{"formula": "calcium ferrite-type SrSc2O4", "case": "vacancy-mediated Sr self-diffusion, ion charge: 2, path: the easiest", "xc": "ML-r2SCAN on a learned potential's paths", "barrier height for migration [eV]": 0.94}
{"formula": "cubic Ca3BiN", "sg": "Pm-3m, No. 221", "case": "N diffusing interstitially, path: the easiest", "xc": "ML-r2SCAN on a learned potential's paths", "barrier height for migration [eV]": 0.91}
{"formula": "monoclinic Lu2CrCuO6", "sg": "C2/m, No. 12", "case": "Cu diffusing interstitially, ion charge: 1, path: the easiest", "xc": "ML-r2SCAN on a learned potential's paths", "barrier height for migration [eV]": 0.37}
{"formula": "BaAg3GaSe4", "sg": "C2/m", "case": "Ba migration by the interstitial mechanism, charge: 1, path: the easiest", "xc": "ML-HSE06 on a learned potential's paths", "barrier height for migration [eV]": 0.77}